ML-r2SCAN+rVV10 with HSE06 band edges gives the Al(111) [Fm-3m]/BaZnOS(010) [Cmcm] interface (remark: this method failed a lab check) a ΦBn of 0.62 eV.